Estimated by a model fitted to DFT

With surrogate HSE, we obtain for Nb on Si's site next to interstitial N in α-quartz SiO2 (P3221) an Eb (energy cost of separating the pair) for Nb_Si^+1 + N_i^+1 ⇌ (Nb_Si-N_i)^+2 of -0.86 eV. Calculations on an O–Fe defect pair (O_i–Fe_i) in monoclinic hafnia with surrogate HSE (remark: shallow levels aren't counted) yield a transition level ε(+1/0) measured from the VBM of 2.33 eV. With ML-predicted HSE, we obtain for a Cl–Be defect pair (Cl_O–Be_La) in rhombohedral perovskite LAO (remark: shallow levels aren't counted) a transition level ε(+1/0) measured from the VBM of 0.6 eV. Calculations on a Zn–F defect pair (Zn_Si–F_O) in sinoite (disilicon dinitride oxide) with surrogate HSE yield an Eb (energy cost of separating the pair) for F_O^-1 + Zn_Si^-2 ⇌ (F_O-Zn_Si)^-3 of -0.82 eV. With surrogate r²SCAN, we obtain for Cd-vacancy-assisted migration of Cd-site Ge in zinc-blende cadmium telluride (F-43m) (q = 0) a migration barrier of 1.74 eV. Calculations on a Si–Ba defect pair (Si_Hf–Ba_Hf) in monoclinic HZO (HfZrO4) (Pc) (ordered alloy structure) with ML-predicted HSE (remark: shallow levels aren't counted) yield a transition level ε(0/-2) measured from the VBM of 1.86 eV. With ML-predicted HSE, we obtain for a Zr–K defect pair (Zr_Al–K_Al) in theta-aluminum oxide an Eb (energy cost of separating the pair) for K_Al^+1 + Zr_Al^+1 ⇌ (K_Al-Zr_Al)^+2 of 0.04 eV. With ML-estimated HSE, we obtain for a Ti–Au defect pair (Ti_Si–Au_Si) in 4H-silicon carbide an Eb (energy cost of separating the pair) for n-type limit, EF = Ec of 0.2 eV. With ML-estimated HSE, we obtain for Pd on Si's site next to a vacancy of Si in diamond cubic Si (Fd-3m) an Eb (energy cost of separating the pair) for neutral pair from neutral constituents of 2.36 eV. With surrogate HSE, we obtain for an Y–K defect pair (Y_Zn–K_Ga) in monoclinic IGZO (InGaZnO4) (P2/m) (ordered alloy structure) an Eb (energy cost of separating the pair) for EF = Ev + Eg/2 of 0.73 eV. Calculations on a Na–F defect pair (Na_i–F_i) in wurtzite gallium(III) nitride with ML-estimated HSE (remark: shallow levels aren't counted) yield a transition level ε(+1/0) measured from the VBM of 0.3 eV. Calculations on Re migration by the interstitial mechanism in In2O3 (Ia-3) (bixbyite, charge +2) with ML-r²SCAN yield a migration barrier of 1.54 eV. Calculations on a Sr–Ga defect pair (Sr_Si–Ga_Si) in tetragonal zirconium orthosilicate (ZrSiO4) (I41/amd) with ML-HSE (remark: shallow levels aren't counted) yield a transition level ε(0/-1) measured down from the CBM of 5.2 eV. With surrogate HSE, we obtain for K on Mg's site next to Mn on Mg's site in MgO (Fm-3m) (remark: shallow levels aren't counted) a transition level ε(+2/+1) measured from the VBM of 0.53 eV. With ML-HSE, we obtain for Ti on Si's site next to Zn on Si's site in beta-Si3N4 (P63/m) (remark: shallow levels aren't counted) a transition level ε(-2/-3) measured from the VBM of 4.91 eV. With ML-r²SCAN, we obtain for P diffusing interstitially in bixbyite yttria (Ia-3) (q = +5) a migration barrier of 2.98 eV.